In2BiTe (space group R-3m), (10-17) surface; ML-r2SCAN+rVV10; γ<sub>surf</sub>: 0.50 J/m^2
VCoGa<sub>5</sub> (space group P4/mmm, No. 123), (102) facet; ML-r2SCAN; γ<sub>surf</sub>: 1.20 J/m^2
CaYSi<sub>2</sub> (space group Pmma, No. 51), (101) facet; ML-r2SCAN; γ<sub>surf</sub>: 1.01 J/m^2
Mg<sub>5</sub>Sb<sub>2</sub>Te<sub>2</sub> (space group Cmce, No. 64), (010) facet; ML-r2SCAN+rVV10; γ<sub>surf</sub>: 0.50 J/m^2
Ni2MoO5 (space group Pnma), (210) surface; ML-r2SCAN; γ<sub>surf</sub>: 0.69 J/m^2
Ba<sub>2</sub>ScO<sub>4</sub> (space group I4/mmm, No. 139), (001) facet; ML-r2SCAN; γ<sub>surf</sub>: 0.50 J/m^2
CsBS<sub>2</sub> (space group R-3c, No. 167), (11-23) facet; ML-r2SCAN+rVV10; γ<sub>surf</sub>: 0.23 J/m^2
KMg<sub>7</sub>Al<sub>2</sub>Ag<sub>10</sub> (space group Ibam, No. 72), (011) facet; ML-r2SCAN; γ<sub>surf</sub>: 0.75 J/m^2
Mg<sub>2</sub>Zn<sub>2</sub>Te<sub>3</sub>Se (space group Cm, No. 8), (010) facet; ML-r2SCAN+rVV10; γ<sub>surf</sub>: 0.47 J/m^2
NbNi2Pd15In2 (space group Pm), (100) surface; ML-r2SCAN; γ<sub>surf</sub>: 1.62 J/m^2
ScGaSi (space group Cmcm, No. 63), (112) facet; ML-r2SCAN; γ<sub>surf</sub>: 1.05 J/m^2
Cs<sub>2</sub>RbBiTe<sub>3</sub> (space group Pnma, No. 62), (011) facet; ML-r2SCAN+rVV10; γ<sub>surf</sub>: 0.23 J/m^2
Au<sub>5</sub>Al<sub>6</sub> (space group P-3m1, No. 164), (0001) facet; ML-r2SCAN; γ<sub>surf</sub>: 0.87 J/m^2
RuTa<sub>3</sub>S<sub>8</sub> (space group Imm2, No. 44), (010) facet; ML-r2SCAN+rVV10; γ<sub>surf</sub>: 0.22 J/m^2
Ba<sub>2</sub>Ru<sub>2</sub>Cu (space group Immm, No. 71), (011) facet; ML-r2SCAN; γ<sub>surf</sub>: 0.54 J/m^2
Sc<sub>6</sub>Se<sub>5</sub> (space group R3m, No. 160), (11-20) facet; ML-r2SCAN+rVV10; γ<sub>surf</sub>: 1.03 J/m^2
Mg<sub>3</sub>Cu<sub>2</sub>Sc<sub>7</sub> (space group R-3m, No. 166), (10-11) facet; ML-r2SCAN; γ<sub>surf</sub>: 1.20 J/m^2
Cu2HgSiTe2Se2 (space group Fmm2), (113) surface; ML-r2SCAN; γ<sub>surf</sub>: 0.34 J/m^2
Li<sub>2</sub>ZrSeS<sub>2</sub> (space group Cmc2<sub>1</sub>, No. 36), (010) facet; ML-r2SCAN+rVV10; γ<sub>surf</sub>: 0.44 J/m^2
Ge3Zn12VSe16 (space group R3m), (10-11) surface; ML-r2SCAN; γ<sub>surf</sub>: 0.41 J/m^2
Ti<sub>8</sub>C (space group P4<sub>2</sub>/mnm, No. 136), (103) facet; ML-r2SCAN; γ<sub>surf</sub>: 2.20 J/m^2
C<sub>18</sub>H<sub>22</sub>NiO<sub>14</sub> (space group P-1, No. 2), (101) facet; ML-r2SCAN; γ<sub>surf</sub>: 0.18 J/m^2
CaRhGe (space group P4/nmm, No. 129), (111) facet; ML-r2SCAN; γ<sub>surf</sub>: 1.04 J/m^2
lead hafnium oxide (PbHfO<sub>3</sub>) (space group I4/m, No. 87), (001) facet; ML-r2SCAN; γ<sub>surf</sub>: 0.51 J/m^2
Pr<sub>2</sub>ZnTe (space group R-3m, No. 166), (10-11) facet; ML-r2SCAN+rVV10; γ<sub>surf</sub>: 0.96 J/m^2
KBa<sub>3</sub>P<sub>2</sub>N<sub>3</sub> (space group P222, No. 16), (311) facet; ML-r2SCAN; γ<sub>surf</sub>: 0.47 J/m^2
Pd2CuAgAu4 (space group P4/mmm), (113) surface; ML-r2SCAN; γ<sub>surf</sub>: 1.20 J/m^2
Lu<sub>3</sub>AlS<sub>6</sub> (space group Ia-3, No. 206), (111) facet; ML-r2SCAN; γ<sub>surf</sub>: 0.51 J/m^2
ScSi<sub>15</sub>C<sub>16</sub> (space group Cm, No. 8), (121) facet; ML-r2SCAN; γ<sub>surf</sub>: 2.52 J/m^2
CrNb<sub>8</sub>Mo<sub>3</sub>O<sub>32</sub> (space group P1, No. 1), (10-2) facet; ML-r2SCAN; γ<sub>surf</sub>: 0.71 J/m^2
NaTiOF<sub>3</sub> (space group Cmc2<sub>1</sub>, No. 36), (100) facet; ML-r2SCAN; γ<sub>surf</sub>: 0.32 J/m^2
NdW6Te8 (space group R-3), (10-11) surface; ML-r2SCAN; γ<sub>surf</sub>: 0.41 J/m^2